Predictions of a model fitted to DFT for possibly hypothetical materials (not first-principles results)

## Ir32ZnAl31(11-20) slab in No. 160
ML-r²SCAN results
work function: 5.1 eV

## Sr2HfZrAl4Ga5(0001) slab in No. 166
ML-r²SCAN results
work function: 2.5 eV